Learned estimates of DFT results (not first-principles results)

ML-r2SCAN+rVV10 run on amorphous In0.46Sn0.31Ge0.23O1.77 (remark: a learned potential made the glass) finished: Young's modulus = 106 GPa
ML-r2SCAN+rVV10 run on amorphous Cu21Se15Te64 (remark: a learned potential made the glass) finished: gravimetric density = 5.73 g/cc